amorphous Si47Ta29Sb24 oxide
functional: ML-r²SCAN
remark: a learned potential made the glass
static dielectric constant: 9.0

Te44Si23S22Ge11 glass
functional: ML-r²SCAN
remark: a learned potential made the glass
static dielectric constant: 10.4

amorphous Nb76Hf19Ta5 oxide
functional: ML-r²SCAN
remark: a learned potential made the glass
static dielectric constant: 21.4

amorphous Si42Y29B29 oxide
functional: ML-r²SCAN
remark: a learned potential made the glass
static dielectric constant: 7.7

Ta$_{0.86}$Si$_{0.14}$O$_{2.43}$ glass
functional: ML-r²SCAN
remark: a learned potential made the glass
static dielectric constant: 15.6

Hf$_{0.94}$Ba$_{0.06}$O$_{1.94}$ glass
functional: ML-r²SCAN
remark: a learned potential made the glass
static dielectric constant: 18.4

Ge$_{0.13}$Te$_{0.02}$Se$_{0.79}$S$_{0.06}$ glass
functional: ML-r²SCAN
remark: a learned potential made the glass
static dielectric constant: 8.1

Si$_{0.47}$Li$_{0.41}$Ti$_{0.12}$O$_{1.385}$ glass
functional: ML-r²SCAN
remark: a learned potential made the glass
static dielectric constant: 7.23

In$_{0.39}$Ge$_{0.27}$Sn$_{0.21}$Zn$_{0.13}$O$_{1.675}$ glass
functional: ML-r²SCAN
remark: a learned potential made the glass
static dielectric constant: 13.5

B$_{0.63}$Mg$_{0.24}$Ca$_{0.08}$Si$_{0.05}$O$_{1.365}$ glass
functional: ML-r²SCAN
remark: a learned potential made the glass
static dielectric constant: 6.02

hafnium germanium aluminum oxynitride glass (Ge/(Hf+Ge+Al) = 0.08, Al/(Hf+Ge+Al) = 0.07, N/(N+O) = 0.82)
functional: ML-r²SCAN
remark: a learned potential made the glass
static dielectric constant: 24.5

amorphous Zn60W21Ge12Si7 oxide
functional: ML-r²SCAN
remark: a learned potential made the glass
static dielectric constant: 11.3

Hf$_{0.76}$La$_{0.18}$Sn$_{0.06}$O$_{1.91}$ glass
functional: ML-r²SCAN
remark: a learned potential made the glass
static dielectric constant: 19.9

amorphous Si58Zr35Pb7 oxide
functional: ML-r²SCAN
remark: a learned potential made the glass
static dielectric constant: 8.9

amorphous Al49Li25B17Ti9 oxide
functional: ML-r²SCAN
remark: a learned potential made the glass
static dielectric constant: 8.1

silicon lanthanum boron oxynitride glass (La/(Si+La+B) = 0.11, B/(Si+La+B) = 0.07, N/(N+O) = 0.33)
functional: ML-r²SCAN
remark: a learned potential made the glass
static dielectric constant: 7.38

Zn$_{0.63}$Hf$_{0.37}$O$_{1.37}$ glass
functional: ML-r²SCAN
remark: a learned potential made the glass
static dielectric constant: 16.1

Hf$_{0.96}$Nb$_{0.04}$O$_{2.02}$ glass
functional: ML-r²SCAN
remark: a learned potential made the glass
static dielectric constant: 19.6

amorphous Ge65Ca29Ni6 oxide
functional: ML-r²SCAN
remark: a learned potential made the glass
static dielectric constant: 9.4

Si$_{0.21}$Se$_{0.73}$S$_{0.06}$ glass
functional: ML-r²SCAN
remark: a learned potential made the glass
static dielectric constant: 6.23

aluminum hafnium silicon oxynitride glass (Hf/(Al+Hf+Si) = 0.18, Si/(Al+Hf+Si) = 0.17, N/(N+O) = 0.11)
functional: ML-r²SCAN
remark: a learned potential made the glass
static dielectric constant: 9.9

B$_{0.84}$Al$_{0.16}$O$_{1.5}$ glass
functional: ML-r²SCAN
remark: a learned potential made the glass
static dielectric constant: 3.90

Zn$_{0.5}$Ge$_{0.24}$W$_{0.17}$Al$_{0.09}$O$_{1.625}$ glass
functional: ML-r²SCAN
remark: a learned potential made the glass
static dielectric constant: 10.9

B$_{0.8}$Na$_{0.2}$O$_{1.3}$ glass
functional: ML-r²SCAN
remark: a learned potential made the glass
static dielectric constant: 4.83

Zr$_{0.61}$Al$_{0.31}$Si$_{0.08}$O$_{1.845}$ glass
functional: ML-r²SCAN
remark: a learned potential made the glass
static dielectric constant: 17.2

In$_{0.56}$Mg$_{0.44}$O$_{1.28}$ glass
functional: ML-r²SCAN
remark: a learned potential made the glass
static dielectric constant: 13.6

Hf$_{0.78}$Lu$_{0.22}$O$_{1.89}$ glass
functional: ML-r²SCAN
remark: a learned potential made the glass
static dielectric constant: 18.1

amorphous Zr64Ga27Nb9 oxide
functional: ML-r²SCAN
remark: a learned potential made the glass
static dielectric constant: 20.6

Ti–Ni–H glass (30 at.% Ti, 30 at.% Ni and 40 at.% H, 2.100 g/cm3)
functional: ML-r²SCAN
remark: a learned potential made the glass
static dielectric constant: 16.6

Sn$_{0.21}$As$_{0.13}$Te$_{0.66}$ glass
functional: ML-r²SCAN
remark: a learned potential made the glass
static dielectric constant: 38.3

amorphous In53Mg29Ti18 oxynitride with 11% N
functional: ML-r²SCAN
remark: a learned potential made the glass
static dielectric constant: 17.2

Ta$_{0.45}$Ba$_{0.32}$Zr$_{0.23}$O$_{1.905}$ glass
functional: ML-r²SCAN
remark: a learned potential made the glass
static dielectric constant: 16.4